# Predictions of a model fitted to DFT for materials that may not exist (not calculations)

ZrPtGe in Cmcm, No. 63; ML-r2SCAN; absorptive part of the interband relative permittivity at 3 eV: 17.4
Sc₄In₃ in P6/mmm, No. 191; ML-r2SCAN; absorptive part of the interband relative permittivity at 3 eV: 10.3
BaZn₂Ge₂ in I4/mmm, No. 139; ML-r2SCAN; absorptive part of the interband relative permittivity at 3 eV: 17.7
Zr₅Ir₂Bi₂ in Cmce, No. 64; ML-r2SCAN; absorptive part of the interband relative permittivity at 3 eV: 15.8
TbIr₆Ge₆ in P6/mmm, No. 191; ML-r2SCAN; absorptive part of the interband relative permittivity at 3 eV: 14.8
Ca₆RuSb₂ in P6̄2m, No. 189; ML-r2SCAN+rVV10; absorptive part of the interband relative permittivity at 3 eV: 10.0
Y₉Ag₂Pd₄Au₉ in C2/m, No. 12; ML-r2SCAN; absorptive part of the interband relative permittivity at 3 eV: 9.5
Y₂NiAl₂ in C2/m, No. 12; ML-r2SCAN; absorptive part of the interband relative permittivity at 3 eV: 9.5
LaZn2Ge2 in I4/m; ML-r2SCAN; absorptive part of the interband relative permittivity at 3 eV: 18.4
Ba₃Au₂Rh₄ in C2/m, No. 12; ML-r2SCAN; absorptive part of the interband relative permittivity at 3 eV: 12.3
HgW₆S₈ in R3̄, No. 148; ML-r2SCAN; absorptive part of the interband relative permittivity at 3 eV: 12.7
Ba₂Mn₃AuZn₄ in P4̄m2, No. 115; ML-r2SCAN; absorptive part of the interband relative permittivity at 3 eV: 8.5
MgIr₄Sr₂Sn in P4/mmm, No. 123; ML-r2SCAN; absorptive part of the interband relative permittivity at 3 eV: 8.4
TiNbS4 in P2/m; ML-r2SCAN+rVV10; absorptive part of the interband relative permittivity at 3 eV: 3.83
SrPd₆Al₄ in P4̄3n, No. 218; ML-r2SCAN; absorptive part of the interband relative permittivity at 3 eV: 8.4
Zr₄C₂Te in R3̄m, No. 166; ML-r2SCAN; absorptive part of the interband relative permittivity at 3 eV: 10.3